To the reader: each result here is what a machine-learned model estimates the named functional would give, not a calculation or measurement. Some random noise has been added.

For Hf at an interstitial site at the interface of Si(111) with an overlayer of PdGa (relaxed from COD 8103055) (remark: an idealized interface), we find the ML-r2SCAN segregation energy (negative when the best interface site is more stable than a site inside the semiconductor) to be -2.7 eV.
The value we adopt for the ML-r2SCAN segregation energy (negative when the best interface site is more stable than a site inside the semiconductor) of Sb occupying one Si site at the interface of V3B2 (relaxed from COD 1510850) on Si(111) (remark: an idealized interface) is -0.5 eV.
Result for Ga on the Si sublattice located at the Si(001)/Re boundary (remark: an idealized interface), ML-r2SCAN level, bulk-to-interface transfer energy (dopant energy at the best interface site minus that in the semiconductor): -1.3 eV.
ML-r2SCAN puts the bulk-to-interface transfer energy (dopant energy at the best interface site minus that in the semiconductor) for the amorphous Sc2O3/Si3Ge(001) heterointerface hosting a single Fe interstitial (remark: an idealized interface; a learned potential made the glass) at -0.5 eV.
Based on ML-r2SCAN, the best-site segregation energy for Te occupying one Si site at the interface of Er5Si3 on SiGe(001) (remark: an idealized interface) is estimated at -2.2 eV.
ML-r2SCAN puts the interfacial segregation energy (energy at the preferred interface site, taking the semiconductor interior as zero) for the W interstitial at the interface between Sr and Si(110) (remark: an idealized interface) at about -0.9 eV.
The entry for interstitial Pt sitting between the PdGa5 film and the Si(110) surface (remark: an idealized interface) records the ML-r2SCAN dopant segregation energy as about -2.6 eV.
Density functional theory with ML-r2SCAN puts the interfacial segregation energy for a single O interstitial at the amorphous Y0.8Ta0.2O1.7/SiGe3(001) interface (remark: an idealized interface; a learned potential made the glass) at -0.7 eV.
Turning to a single Sc interstitial at the boundary between Si(110) and a film of ScCo (remark: an idealized interface), the ML-r2SCAN interface segregation energy (lowest-energy interface site minus semiconductor bulk site) amounts to about -2.7 eV.
